Within ML-r2SCAN+rVV10, Cr₂S₅Sn [C2/m, No. 12] is found to have a magnetisation of 0.001 T.
Within ML-r2SCAN+rVV10, the R3̄m Ba₃V₂O₈(0001)/P6₃/mmc MoS₂(0001) interface is found to have an interface dipole of -0.54 eV.
Within ML-r2SCAN meta-GGA, K2MgF4 [I4/mmm] is found to have an electron mass (in the ab plane) of 0.56 m_e.
Hg12H8PdN2O4 [C2/c] was studied in ML-r2SCAN+rVV10, where its mean phonon frequency equals 511 cm-1.
HoNiSn [Pnma, No. 62] was studied in ML-r2SCAN meta-GGA, where its reflectance (550 nm) equals 43.9 %.
Within ML-r2SCAN+rVV10, As₂CuH₁₂O₆Ti₄ [C2/c, No. 15] is found to have a distance to the next conduction band of its spin of 0.04 eV.
Within ML-r2SCAN meta-GGA, Ca₂CeO₄ [Pbam, No. 55] is found to have a r2SCAN gap without the coupling of 2.51 eV.
Within ML-r2SCAN+U+rVV10, HgCl₂ (mercuric chloride) [R3̄m, No. 166] is found to have an elastic constant (C13) of 11 GPa.
CuIn₂Ta₅ [I4/mcm, No. 140] was studied in ML-r2SCAN meta-GGA, where its hydrostatic bulk modulus equals 171 GPa.
Within ML-r2SCAN+rVV10, the Pm3̄m Ti₃AlN(111)/Pnma PdGe(101) interface is found to have a contact potential of -0.08 eV.
Within ML-r2SCAN meta-GGA, RhV₅Y₄ [P4/mmm, No. 123] is found to have a reflectance (633 nm) of 51.5 %.
Within ML-r2SCAN+U, a (121̄)-oriented Ba₂MnO₆Ta surface [P2₁/m, No. 11] is found to have a filled surface states above valence top of 0.311 eV.